Note: every value here is a machine-learned estimate of the named method's result; none was calculated or measured. Some random noise has been added.

Within surrogate HSE06, the complex binding energy (energy cost of separating the pair) for neutral defects for a Ru–N defect pair (Ru_i–N_i) in germanium comes to 1.6 eV.
Checked the surrogate HSE06 pairing energy (neutral defects, energy cost of separating the pair) for Cr on Si's site next to P on Ge's site in zinc-blende SiGe (F-43m, an ordered alloy) and got 1.8 eV.
As for a boron interstitial defect next to a substitutional sodium impurity in diamond-cubic Ge (Fd-3m), the complex binding energy (positive if bound) for neutral pair from neutral constituents with surrogate HSE06 comes out at 3.8 eV.
The surrogate HSE06 prediction for the overall cluster binding energy (all species neutral, positive when more stable than the fully separated parts) of the dopant-decorated vacancy C2AsV in diamond-cubic Ge (Fd-3m) is about 2.2 eV.
If surrogate HSE06 is used for a vacancy with two P and one In on neighbouring lattice sites in diamond cubic silicon (Fd-3m), the resulting cluster binding energy (isolated neutral vacancy and dopants minus the neutral cluster) is 5.1 eV.
Property: trapping energy (energy released when the neutral cluster binds one more neutral interstitial); system: diamond-cubic germanium (Fd-3m) containing the Mn_i defect attached to a vacancy decorated with three Zn on adjacent substitutional sites; surrogate HSE06 value: 2.28 eV.
The binding energy (neutral defects, positive = bound) obtained with surrogate HSE06 for a barium substitutional on germanium complexed with a vanadium substitutional on silicon in zinc-blende Si0.5Ge0.5 (F-43m, ordered alloy) is 2.6 eV.
The surrogate HSE06 number for the binding energy (positive if they attract) (between neutral defects) of cobalt substituting for germanium complexed with barium substituting for silicon in zinc blende SiGe (ordered alloy) is 1.9 eV.
